Zn2HgO3 (R-3m), migration of the zinc vacancy, ion charge: 2, path: the easiest; ML-HSE06 on a learned potential's paths; Em 0.79 eV
In7Mn6H5SeBr12 (Pnma); ML-r²SCAN+rVV10; electron effective mass 1.16 m₀
CaMgZr8N12 (Pbca); ML-r2SCAN; electron effective mass 0.55 m₀
melt-quenched amorphous Si0.76Ta0.19Y0.05O2.07; ML-HSE06 (remark: a learned potential made the glass); predicted band gap (tail states included) 5.33 eV
BeSrSbH (P3m1); ML-r2SCAN; hole effective mass mh* 0.44 m₀
FeK2P2O7 (P-421m), K–Fe antisite pair, charge: 0; ML-r²SCAN+U; E_f (close antisite pair) 1.91 eV
VMn2Ba3O8 (C2); ML-r²SCAN+U; hole effective mass mh* 2.92 m₀
RaBPO5 (P3m1); ML-r²SCAN, averaged at 300 K, over all directions; avg. mh* 2.23 m₀
ordered Cs0.6K0.4SrH3 (P21); ML-r2SCAN; K0 20.4 GPa
Al0.9375Ga0.0625As0.5P0.5/GaAs on GaP(001); ML-HSE06 with spin–orbit coupling (remark: this method failed a lab check); conduction band offset of GaAs with respect to Al0.9375Ga0.0625As0.5P0.5 0.45 eV
Zr3Sc4N8 (R-3m); ML-r2SCAN; ΔEf -1.92 eV per atom
Al2IrCa (Pnma), (121)-oriented surface; ML-r2SCAN; E_vac − EF 3.72 eV
Sn3Ga2Al2Te4 (Cm); ML-r²SCAN+rVV10; hole effective mass mh* 0.300 m₀
BaZrO3(100) with a GaPO4(0001) overlayer; ML-r²SCAN+rVV10 with HSE06 band edges; valence band offset of GaPO4 with respect to BaZrO3 -1.66 eV
LiTiP2O7 (lithium titanium pyrophosphate) (P21); ML-r²SCAN+U and HSE06; εs 6.52
In0.5Ga0.5As0.75Sb0.25/GaAs heterostructure on In0.0625Ga0.9375As(001); ML-HSE06 with spin–orbit coupling (remark: this method failed a lab check); conduction band offset of GaAs with respect to In0.5Ga0.5As0.75Sb0.25 0.25 eV
bilayer CrAgP2Se6; ML-r²SCAN+rVV10 (remark: this method failed a lab check); W_sep 0.262 J/m^2
YBi3O6 (Pa-3); ML-r2SCAN; K0 59 GPa
AlN/CdxZn1−xO (x = 0.125) heterostructure on In0.25Ga0.75N(0001); ML-HSE06 with spin–orbit coupling (remark: this method failed a lab check); valence band offset of AlN with respect to Cd0.125Zn0.875O -0.41 eV
F-43m BN(110) on P3121 BaZnO2(10-10); ML-r²SCAN+rVV10 with HSE06 band edges; valence band offset of BN with respect to BaZnO2 0.03 eV
MoNi4GaAl13 (P42/mnm); ML-r2SCAN; predicted electronic band gap 0.00 eV
PbAg2Ga2Cr2MgS10 (P-1); ML-r2SCAN; mean κ_lat at 300 K with no phonon–isotope scattering (r2SCAN phonon BTE) 1.20 W/m·K
Ni6Mg5SbP2 (P-3m1); ML-optB86b-vdW; predicted electronic band gap 0.00 eV
melt-quenched amorphous K0.62Al0.38O0.88; ML-r²SCAN+rVV10 (remark: a learned potential made the glass); density 2.75 g/cc